* KTbS2 (10-14) (R-3m)/LaSeF (10-10) (P63/mmc) interface: ML-r2SCAN+rVV10 with HSE06 band edges (remark: 4f levels left out) VBM of the film relative to the substrate -0.08 eV
* ZrAs2Se6 [P42/m]: ML-r2SCAN+rVV10 average electron effective mass 0.63 m0
* a-Pd26Se74: ML-HSE (remark: a learned potential made the glass) predicted E_g (without band tails) 2.10 eV
* Pt2OS [P-4m2]: ML-r²SCAN mean κ_lat at 300 K with no phonon–isotope scattering (r2SCAN phonon BTE) 68 W/(m K)
* P5CdAs(111) [P4/m, no. 83]: an ML model of the study of adsorption in HSE06+D4 (starting from r2SCAN's structures) HSE06+D4 adsorption energy of hydrogen -0.32 eV
* HfMoN [P4/nmm]: ML-r²SCAN direction-averaged coefficient of linear thermal expansion (CLTE) at 300 K 5.8 ×10⁻⁶ K⁻¹
* a-Ge27Se58Te15: ML-r2SCAN+rVV10 (remark: a learned potential made the glass) formation energy E_f -0.14 eV atom⁻¹
* Ga4AsP3 [P-43m, no. 215], point defect Ge(As), in the growth that favours it most: ML-r2SCAN with HSE06 band edges (remark: further charges may be stable) defect formation enthalpy with the Fermi energy at midgap 0.17 eV
* YCoNi2 [R-3m, no. 166]: ML-r²SCAN predicted bandgap 0.00 eV
* Y4PdCu2Zn [R-3m, no. 166]: ML-PBEsol + SOC intrinsic resistivity at 300 K 30.1 μΩ-cm
* RhRu on amorphous Al2O3: ML-r²SCAN (remark: a learned potential made the glass) unrelaxed work of adhesion 1.48 J m-2
* a-In18S72Se10: ML-r2SCAN+D3 (remark: a learned potential made the glass) energy of formation -0.22 eV atom⁻¹